Neural-network predictions for real and hypothetical materials (not simulated directly):

| Compound | Space group | System | Method | Remark | Result |
|---|---|---|---|---|---|
| GdSi/c-BN(110) Schottky junction | - | - | ML-r²SCAN | - | interface energy per unit area 2.85 J m-2 |
| monoclinic RbZn$_{4}$(AlO$_{3}$)$_{3}$ | P2/c, #13 | - | ML-r²SCAN | - | electron effective mass m* 0.39 m_e |
| film of CuAu(101) on Li$_{2}$O(110) (antifluorite structure) | - | - | ML-r²SCAN+rVV10 | this method failed a lab check | work of separation W$_{sep}$ 1.01 J m-2 |
| tetragonal RuIn$_{3}$ | P4$_{2}$/mnm, #136 | tin replacing indium | ML-DD-RSH-CAM | further charges may be stable | charge-state transition level (1+/0) referenced to the VBM 0.47 eV |
| monolayer GaTe on Fe(100) | - | - | ML-r²SCAN+rVV10 | - | unrelaxed separation energy per unit area 1.55 J m-2 |
| TaPt$_{3}$/GaN(10$\bar{1}$0) Schottky junction | - | - | ML-r²SCAN with HSE06 band edges | this method failed a lab check | electron injection barrier 0.88 eV |
| monoclinic WMoO$_{6}$ | P2$_{1}$/c, #14 | (001) facet | ML-r²SCAN+U | - | ionisation energy 8.15 eV |
| cubic Sm$_{3}$Lu$_{5}$O$_{12}$ | I$\bar{4}$3m, #217 | - | ML-r²SCAN | without LO-TO splitting | highest phonon wavenumber at q = 0 (without LO–TO splitting) 643 1/cm |
| C8H12CuN4O6V2 | P21/c | - | ML-r²SCAN+rVV10 | - | electron effective mass m* 20.8 m_e |
| Sr3Y2Ti2Si7 | Fm-3m | - | ML-r²SCAN | - | plasma energy 1.61 eV |
| Fm-3m Au(111) on F-43m InAs(110) | - | - | ML-r²SCAN+rVV10 | this method failed a lab check | work of separation W$_{sep}$ 1.21 J m-2 |
| orthorhombic BaSr$_{2}$MoN$_{4}$ | Pmn2$_{1}$, #31 | interstitial molybdenum (Mo$_{i}$) diffusion, ion charge: 2, path: the easiest | ML-HSE06 on a learned potential's paths | - | migration energy barrier 1.33 eV |